Zn3Sb2O8 (R-3m) was studied in ML-r²SCAN, where its predicted least direct gap with spin-orbit coupling equals 1.53 eV.
CsGaWO2(AsO4)2 (P-1) was studied in ML-HSE06, where its predicted least direct gap with spin-orbit coupling equals 4.76 eV.
Within ML-r2SCAN+rVV10, TlBiFe2I6 (R3) is found to have a predicted least direct gap with spin-orbit coupling of 1.19 eV.
Ba2HfZrN4 (P4mm) was studied in ML-r²SCAN, where its predicted least direct gap with spin-orbit coupling equals 1.48 eV.